Estimated by a model fitted to DFT

The nearest-neighbour configuration of Mg occupying one Ti site and substitutional Te on the O site in anatase TiO2 was studied in surrogate HSE06 (remark: shallow levels aren't counted), where its (+6/+4) level measured from the valence band maximum equals 1.27 eV.
Within estimated HSE06, Bi substituting for Si in the first coordination shell of Ag on the Si sublattice in Si-I (remark: shallow levels aren't counted) is found to have a transition level above valence band (0/-1) of 0.74 eV.
The nearest-neighbour configuration of a single Cl interstitial and substitutional Hf on the Al site in alpha-Al2O3 (space group R-3c) was studied in ML-predicted HSE06 (remark: shallow levels aren't counted), where its energy of the 0/-1 transition above the valence band top equals 7.08 eV.
Within ML-predicted HSE06, vacancy-mediated carbon diffusion in Si2N2O (space group Cmc21) (orthorhombic, on N's site, paired with a vacancy of N, charge 0) is found to have a long-range migration barrier of 4.73 eV.
Within ML-HSE06, Sb(i) in the +3 charge state in β-Si3N4 is found to have a migration energy of 0.36 eV.
A complex of one Ge atom in place of a host La atom and Fe at a site normally held by La at nearest-neighbour separation in hexagonal La2O3 (space group P-3m1) was studied in ML-HSE06 (remark: shallow levels aren't counted), where its ε(+2/+1) above the valence band maximum equals 0.94 eV.
Within ML-estimated HSE06, the 1NN complex of a vacancy left by a missing Hf atom with one Y atom in place of a host Hf atom in polar orthorhombic HfO2 (space group Pca21) (remark: shallow levels aren't counted) is found to have an energy of the -3/-5 transition above the valence band top of 2.18 eV.
The 1NN complex of P on the Si sublattice with the Ga_O substitutional defect in low quartz (SiO2) was studied in estimated HSE06 (remark: shallow levels aren't counted), where its +2/+1 thermodynamic level (from VBM) equals 2.28 eV.
Interstitially diffusing Ga, q = +3 in BeO (wurtzite) was studied in ML-r2SCAN, where its migration enthalpy equals 1.5 eV.
The As-on-B substitution and Mo occupying one B site on neighbouring sites in bulk hexagonal BN was studied in ML-estimated HSE06, where its reaction energy gain for As_B(+1) + Mo_B(+1) → As_B–Mo_B(+2) equals -0.09 eV.
Within ML-predicted HSE06, a nearest-neighbor pair of zirconium in place of one zinc atom and rhenium at an indium site in crystalline InGaZnO4, with Ga and Zn ordered in rows (remark: shallow levels aren't counted) is found to have a +3/+2 level below the conduction band minimum of 0.7 eV.
Within surrogate HSE06, a nearest-neighbor pair of substitutional tin on the aluminum sublattice and a Li_Al substitution in wurtzite AlN (remark: shallow levels aren't counted) is found to have a thermodynamic charge transition level (+2/+1) from the valence band of 0 eV.
Within ML-HSE06, the I_P substitutional defect as a nearest neighbour of W on the In sublattice in cubic InP (space group F-43m) (remark: shallow levels aren't counted) is found to have a +2/+1 level, VBM-referenced of 0.97 eV.
Tellurium in place of one arsenic atom paired with interstitial potassium in zinc-blende GaAs was studied in estimated HSE06, where its association energy for Te_As(+1) + K_i(+1) → Te_As–K_i(+2) equals -0.33 eV.
Within ML-HSE06, Cd on Zn's site next to interstitial Ni in wurtzite ZnO (remark: shallow levels aren't counted) is found to have a ε(+1/0) referenced to the valence band edge of 2.24 eV.
The nearest-neighbour pair of an extra H atom between lattice sites and one Cl atom in place of a host O atom in rock-salt MgO was studied in surrogate HSE06, where its energy gain upon Cl_O(+1) + H_i(-1) → Cl_O–H_i(0) equals 0.79 eV.
The Ga_Si-Si_i pair in 4H-SiC was studied in estimated HSE06 (remark: shallow levels aren't counted), where its transition level above valence band (0/-1) equals 2.72 eV.
Within ML-predicted HSE06, fluorine replacing an oxygen atom next to oxygen at a cerium site in ceria (CeO2) (space group Fm-3m) (remark: shallow levels aren't counted) is found to have a thermodynamic +3/+1 level above the valence band of 1.28 eV.
One Cl atom in an interstitial position directly beside one Re atom in place of a host Ga atom in wurtzite GaN (space group P63mc) was studied in ML-HSE06, where its neutral-state association energy equals 1.31 eV.
Ba on the Ge sublattice adjacent to Sn substituting for Si in zinc-blende SiGe (space group F-43m) (an ordered alloy) was studied in ML-predicted HSE06 (remark: shallow levels aren't counted), where its transition level for +2/+1 relative to the VBM equals 0.1 eV.
The C_Zr-Na_i pair in m-ZrO2 was studied in ML-predicted HSE06 (remark: shallow levels aren't counted), where its energy of the -3/-4 transition above the valence band top equals 5.15 eV.
Within surrogate r2SCAN, Li_Ni + V_Ni complex in orthorhombic NiSi is found to have a diffusion barrier of 2.37 eV.
Zn occupying one Ga site immediately neighbouring a single O interstitial in beta-Ga2O3 (space group C2/m) was studied in surrogate HSE06, where its binding energy (positive if they attract) (Zn_Ga(-1) + O_i(+1) → Zn_Ga–O_i(0)) equals 0.82 eV.
A single Sb atom replacing C paired with interstitial N at nearest-neighbour distance in cubic diamond (C) was studied in ML-predicted HSE06, where its neutral complex dissociation energy equals 3.59 eV.